Values estimated by a neural network for real and hypothetical materials (not calculations).

AuNb2Te4 [P3m1]
functional: ML-r2SCAN+rVV10
shear modulus: 23.9 GPa

Ca3Al2P4 [C2/c], (10-1) slab
functional: ML-r2SCAN
VBM depth below vacuum: 4.33 eV

V3Ir on 3C-SiC(110)
functional: ML-r2SCAN with HSE06 band edges
remark: this method failed a lab check
electron Schottky barrier: 0.46 eV

AuIrGe2 [Pmn21], (100) slab
functional: ML-r2SCAN
work function Φ: 4.81 eV

β-Ga2O3/β-(Al0.625Ga0.375)2O3 heterojunction on a (001) β-Ga2O3 substrate
functional: an ML model of a dielectric-dependent hybrid with spin–orbit coupling
remark: this method failed a lab check
band offset VBM(first layer) − VBM(second layer): 0.19 eV

CaZrO3/NaNbO3 heterojunction on a (001) Ba0.5Sr0.5TiO3 substrate
functional: an ML model of a dielectric-dependent hybrid with spin–orbit coupling
remark: this method failed a lab check
band offset VBM(first layer) − VBM(second layer): -0.45 eV

NaMg6InO8 [Fm-3m]
functional: ML-r2SCAN, quasi-harmonic to first order
α_V/3 at 300 K (r2SCAN): 11.9 ×10⁻⁶ K⁻¹

Ca3O4Br [Cmcm], tellurium substitutional on bromine
functional: ML-HSE06
remark: further charges may be stable
donor level (1+/0) above E_v: 0.85 eV